| crystal | symmetry | method | shear elastic modulus [GPa] |
|---|---|---|---|
| Ti3SiP8O28 | P31c, No. 159 | ML-r²SCAN+rVV10 | 48 |
| Ti2HfO6 | Pbcn, No. 60 | ML-r²SCAN | 87 |